Learned estimates of DFT results for known or invented materials (not simulated directly)

| crystal | space group | functional | hydrostatic pressure coefficient of the energy gap [meV/GPa] |
|---|---|---|---|
| HfMg₂Al₂Zn₂S₉ | P1, #1 | ML-r2SCAN meta-GGA | -28 |
| Cs₃ZnH₆ | P2₁/c, #14 | ML-r2SCAN meta-GGA | -34 |
| SrMgSbF | P4/nmm, #129 | ML-r2SCAN+rVV10 | -7 |
| GaB₂₆As₂₇ | I4̄m2, #119 | ML-r2SCAN meta-GGA | -5 |
| BaMo2O5(SeO3)2 | C2/m | ML-r2SCAN+rVV10 | -30 |
| Bi₂CBr₂ | Pmmn, #59 | ML-r2SCAN+rVV10 | -120 |
| Lu₄Ni₂SnGeO₁₂ | P1̄, #2 | ML-r2SCAN+U | 15 |
| NiPt2F8 | C2/m | ML-r2SCAN+U | -1 |
| Ba8AsP3Se2 | P2/m | ML-r2SCAN+rVV10 | -29 |
| La₆H₁₄PdV₄O₁₂ | P1̄, #2 | ML-r2SCAN+rVV10 | -9 |
| SrGa₂O₆ | C2/m, #12 | ML-r2SCAN+U | 25 |
| ScZn₂CdAgTe₅ | Pm, #6 | ML-r2SCAN meta-GGA | -15 |
| Sn₃BN₃ | P6₃/m, #176 | ML-r2SCAN meta-GGA | -106 |
| Sr₂PdTiO₆ | P2₁/c, #14 | ML-r2SCAN meta-GGA | 16 |
| PtS | P42/m | ML-r2SCAN meta-GGA | 12 |
| Y₈Te₅Se₂S₅ | C2/m, #12 | ML-r2SCAN meta-GGA | -63 |
| Li₃MnNbO₆ | C2, #5 | ML-r2SCAN+U | 22 |
| BaCF | C2/m, #12 | ML-r2SCAN meta-GGA | -83 |
| CsCd2Br5 | P21/m | ML-r2SCAN+rVV10 | 3 |
| Ge₁₆H₈O₁₀Sc₂ | I4₁22, #98 | ML-r2SCAN+rVV10 | -79 |
| CdMnV₂O₈ | P3̄, #147 | ML-r2SCAN+U | 30 |
| V₂In₂FeAsO₁₂ | P1̄, #2 | ML-r2SCAN meta-GGA | 3 |
| AgNbTeO₆ | P3̄1c, #163 | ML-r2SCAN meta-GGA | -68 |
| Nb₃Mo₃Au₂O₁₇F₉ | P2₁/m, #11 | ML-r2SCAN meta-GGA | -13 |
| C₂H₁₄B₂Ga₂ | P2₁/c, #14 | ML-r2SCAN+rVV10 | -48 |
| CaMnF₆ | R3̄, #148 | ML-r2SCAN+U | 0 |
| Li₄Si₄Hg₆Se₆O₇ | P1̄, #2 | ML-r2SCAN meta-GGA | -15 |
| KLi5Cr3Cl6F8 | Cmcm | ML-r2SCAN+U | -5 |
| Cs₃GaGe₂O₇ | C2/c, #15 | ML-r2SCAN meta-GGA | 105 |
| NiAlTeO6 | P42nm | ML-r2SCAN+U | 15 |
| C₁₄H₁₈Au₂I₄N₂ | P1̄, #2 | ML-r2SCAN+rVV10 | -92 |
| BaNb₂As₂O₁₁ | P4̄3m, #215 | ML-r2SCAN meta-GGA | 33 |